formula; symmetry; case; functional; remark; result
Pr6Fe13In3; #63; -; ML-r²SCAN; -; formation energy per atom 0.0 eV atom⁻¹
Be2SeS; #115; -; ML-r²SCANh; -; εs 7
Ba3Ni3PAuS7; #160; -; ML-r²SCAN; -; modulus of rigidity 23 GPa
tantalum (Ta); #229; rhodium dissolved at low concentration; ML-r²SCAN; -; ΔH_sol (elemental solute reference) -1.5 eV
interface between WB2 and ZnS(110); -; -; ML-r²SCAN; -; interfacial energy σ 1.7 J/m2
ScMn2Ga5SiTe5S8; #1; -; ML-r²SCAN+rVV10; -; average LTC at 300 K excluding isotope scattering, from r2SCAN Boltzmann transport calculations 3 W/(m K)
Mg3MoO6; #148; -; ML-r²SCAN; -; average LTC at 300 K excluding isotope scattering, from r2SCAN Boltzmann transport calculations 3.2 W/(m K)
IrSiSe3; #162; -; ML-r²SCAN+rVV10; -; hole mass 1.1 m₀
YNiCu; Pnma; (101) surface; ML-r²SCAN; -; work function 2.9 eV
Ti2Ca4NiSi; P4/mmm; -; ML-r²SCAN; -; modulus of rigidity 26 GPa
cubic HfB12(111) grown on tetragonal CuGaTe2(110); -; -; ML-r²SCAN+rVV10; this method failed a lab check; separation work 1.6 J/m2
glassy Sn0.78Zn0.15Ge0.07O1.85; -; -; ML-r²SCAN; a learned potential made the glass; total dielectric constant (electronic + ionic) 14